Machine-learning estimates, not calculations

Formula; Method; Remark; Ideal work of separation [J m-2]
Pm-3m TmMg(100) on R-3m CuCrO2(1-102); ML-predicted r²SCAN+rVV10; this method failed a lab check: work of separation; 2.47